Estimated by a model fitted to DFT

{"compound": "rutile GeO2", "space_group": "P42/mnm", "system": "C on O's site next to P on Ge's site", "method": "ML-DFT-HSE06", "binding energy (positive if they attract) (Fermi level at the valence band's top) [eV]": -1.17}
{"compound": "α-stannous oxide", "system": "tin-site magnesium paired with oxygen-site tellurium", "method": "estimated DFT-HSE06", "binding energy (positive if they attract) (Mg_Sn(-2) + Te_O(0) → Mg_Sn–Te_O(-2)) [eV]": 0.23}
{"compound": "zinc-blende SiGe", "space_group": "F-43m", "system": "Ca on Si's site next to In on Ge's site, an ordered alloy", "method": "surrogate DFT-HSE06", "binding energy (positive if they attract) (Ca_Si(-1) + In_Ge(-1) → Ca_Si–In_Ge(-2)) [eV]": -0.17}
{"compound": "4H-carborundum", "system": "carbon-site gold paired with silicon-site scandium", "method": "surrogate DFT-HSE06", "binding energy (positive if they attract) (Au_C(+1) + Sc_Si(0) → Au_C–Sc_Si(+1)) [eV]": 1.61}
{"compound": "zincite (zinc(II) oxide)", "system": "zinc-site silicon paired with an interstitial carbon atom", "method": "surrogate DFT-HSE06", "binding energy (positive if they attract) (between neutral defects) [eV]": 0.37}
{"compound": "β-trisilicon tetranitride", "system": "silicon-site aluminum paired with an interstitial manganese atom", "method": "estimated DFT-HSE06", "binding energy (positive if they attract) (Al_Si(-1) + Mn_i(-1) → Al_Si–Mn_i(-2)) [eV]": -0.35}
{"compound": "theta-aluminium oxide", "space_group": "C2/m", "system": "aluminum-site iron paired with oxygen-site nitrogen", "method": "surrogate DFT-HSE06", "binding energy (positive if they attract) (between neutral defects) [eV]": 0.6}
{"compound": "monoclinic ordered Hf₀.₅Zr₀.₅O₂", "space_group": "Pc", "system": "hafnium-site sodium paired with a missing oxygen atom, atomically ordered alloy", "method": "ML-predicted DFT-HSE06", "binding energy (positive if they attract) (Na_Hf(-3) + v_O(0) → Na_Hf–v_O(-3)) [eV]": 0.21}